crystal & space group & system & theory & hydrogen adsorption energy calculated with the HSE06 hybrid functional [eV] \\
\hline
BaSe3 & P-421m & (101) surface & an ML model of the study of adsorption in HSE06 (starting from r2SCAN's structures) & 0.5 \\